# ML estimates

Formula; Symmetry; System; Method; Remark; Result
Rb3Sr6Ca3Al8As15; R-3m, rhombohedral; -; ML-r2SCAN+rVV10; -; compression modulus 46.1 GPa
film of LiCl(100) (Fm-3m) on CaTe(100) (Fm-3m); -; -; ML-r2SCAN+rVV10 with HSE06 band edges; -; hole barrier from the film into the substrate -3.66 eV
amorphous Sb50Te41Se9; -; -; ML-r2SCAN+D3; a learned potential made the glass; estimated bandgap without tail states 0.97 eV
ScInTe3; Cmc21; -; ML-r2SCANh; -; total (electronic + ionic) dielectric constant 14.1
KBaYSi2O7; P21/c, monoclinic; V_Ba; ML-DD-RSH-CAM; further charges may be stable; (+1/0) charge transition level above the VBM 1.37 eV
V3B2 on GaN(0001); -; -; ML-r²SCAN; -; interfacial energy 1.66 J m⁻²
Cs4SiTe4 (110) surface; P-43n, cubic; from the bulk band edges; ML-HSE06; -; ionization potential 3.93 eV
WYAs (31-1) surface; C2/m, monoclinic; -; ML-r²SCAN; -; surface energy 1.15 J m⁻²